Estimates, from a fitted model

compound | ML-estimated E_g [eV]
Gd$_{0.6}$Lu$_{1.4}$SO$_{2}$ = 4.5
CuGa$_{0.08}$In$_{0.92}$Te$_{2}$ = 1.0
NaAsHgS$_{3}$ = 2.3
Li$_{2}$Cd$_{3}$Se$_{3.95}$Te$_{0.05}$O$_{12}$ = 4.8
BaNa2SiSe4 = 3.3
Cd$_{0.11}$Pb$_{0.89}$I$_{2}$ = 2.5
EuAgAsS3 = 1.9
FeO$_{1.88}$Se$_{0.12}$ = 2.1